## nickel (111)/ilmenite-structured magnesium titanate (10−14)
ML-r2SCAN+rVV10 with HSE06 band edges results
electron barrier height: 1.27 eV

## aluminum (111)/orthorhombic perovskite-structured lanthanum gallate (100)
ML-r2SCAN+rVV10 with HSE06 band edges results
electron barrier height: 1.43 eV

## W(110) on CaMoO4(112) (scheelite structure)
ML-r2SCAN+rVV10 with HSE06 band edges results
electron barrier height: 0.65 eV

## yttrium (0001)/matlockite-structured lanthanum oxybromide (001)
ML-r2SCAN+rVV10 with HSE06 band edges results
electron barrier height: 0.71 eV

## Cu3Au (111)/indium oxide (110) (bixbyite type)
ML-r2SCAN+rVV10 with HSE06 band edges results
electron barrier height: 0.09 eV

## antimony (0001)/X2 oxyorthosilicate-structured yttrium orthosilicate (001)
ML-r2SCAN+rVV10 with HSE06 band edges results
electron barrier height: 3.79 eV

## Ni(001) on Y2Si2O7(111) (thortveitite structure)
ML-r2SCAN+rVV10 with HSE06 band edges results
electron barrier height: 2.42 eV

## nickel monoaluminide (110)/X2 oxyorthosilicate-structured yttrium orthosilicate (−111)
ML-r2SCAN+rVV10 with HSE06 band edges results
electron barrier height: 2.72 eV

## Au(001) on AlF3(01−12) (rhombohedral trifluoride structure)
ML-r2SCAN+rVV10 with HSE06 band edges results
electron barrier height: 2.23 eV

## molybdenum (110)/antifluorite-structured sodium oxide (111)
ML-r2SCAN+rVV10 with HSE06 band edges results
electron barrier height: 2.41 eV

## Ta(110) on NaTaO3(010) (orthorhombic perovskite structure)
ML-r2SCAN+rVV10 with HSE06 band edges results
electron barrier height: 0.01 eV

## Ce(001) on TiO2(101) (anatase structure)
ML-r2SCAN+rVV10 with HSE06 band edges results
electron barrier height: -0.02 eV

## rhenium (0001)/orthorhombic perovskite-structured lanthanum gallate (010)
ML-r2SCAN+rVV10 with HSE06 band edges results
electron barrier height: 2.51 eV

## osmium (0001)/rock salt-structured sodium chloride (001)
ML-r2SCAN+rVV10 with HSE06 band edges results
electron barrier height: 3.31 eV

## La(111) on KBr(110) (rock salt structure)
ML-r2SCAN+rVV10 with HSE06 band edges results
electron barrier height: 1.07 eV

## indium (101)/rock salt-structured sodium chloride (110)
ML-r2SCAN+rVV10 with HSE06 band edges results
electron barrier height: 2.55 eV